ML estimates for real and hypothetical materials (not calculations):

Within ML-r²SCAN+rVV10, Cd3Te2S2 (C2/m) is found to have a S-wave velocity VS of 1.66 km s⁻¹.